Calculated results with some random noise added

o-HfO2 in Pca2_1, complex formed by a missing O atom and a Si atom occupying a Hf lattice site / approximate HSE06 / (-2/-3) level relative to the valence band maximum: 4.9 eV
beta-Si3N4 in P63/m, C on N's site next to P on Si's site / approximate HSE06 (remark: some electrons of C_N–P_Si(-4) may be the host's own; C_N–P_Si(-4) may not be converged) / (-2/-4) level relative to the valence band maximum: 5.06 eV
C-type Sc2O3, complex formed by a F atom occupying an O lattice site and an Al atom occupying a Sc lattice site / approximate HSE06 / (+1/0) level relative to the valence band maximum: 5.53 eV
cubic Y2O3 in Ia-3, Si on Y's site next to a vacancy of Y / approximate HSE06 (remark: Si_Y–v_Y(+2) can rearrange into a lower defect; the host may rearrange around Si_Y–v_Y(+2); a lower state of Si_Y–v_Y(+2) may be missing; the host may rearrange around Si_Y–v_Y(+1)) / (+2/+1) level relative to the valence band maximum: 0.51 eV
4H-SiC, complex formed by N at an interstitial site and a Ti atom occupying a Si lattice site / approximate HSE06 (remark: Ti_Si–N_i can rearrange into a lower defect) / (+2/+1) level relative to the valence band maximum: 0.23 eV
quartz-type GeO2, Al atom occupying a Ge lattice site / approximate HSE06 / (0/-1) level relative to the valence band maximum: 1.86 eV
GaN, complex formed by a Be atom occupying a Ga lattice site and an As atom occupying a N lattice site / approximate HSE06 (remark: As_N–Be_Ga(+4) can rearrange into a lower defect; As_N–Be_Ga(+4) has rearranged away from the named sites; As_N–Be_Ga(+4) may not be converged; As_N–Be_Ga can rearrange into a lower defect) / (+4/+2) level relative to the valence band maximum: -0.04 eV
β-Ga2O3 in C2/m, complex formed by a Hf atom occupying a Ga lattice site and a C atom occupying an O lattice site / approximate HSE06 (remark: the host may rearrange around C_O–Hf_Ga(+2)) / (+2/+1) level relative to the valence band maximum: 2.29 eV
molybdenite (MoS2) in P6_3/mmc, complex formed by a missing Mo atom and a C atom occupying a S lattice site / approximate HSE06 (remark: C_S–v_Mo(-2) can rearrange into a lower defect; C_S–v_Mo can rearrange into a lower defect) / (-1/-2) level relative to the valence band maximum: 1.73 eV
monoclinic ZrO2 in P21/c, Nb on Zr's site next to interstitial F / approximate HSE06 (remark: Nb_Zr–F_i can rearrange into a lower defect) / (+1/0) level relative to the valence band maximum: 1.38 eV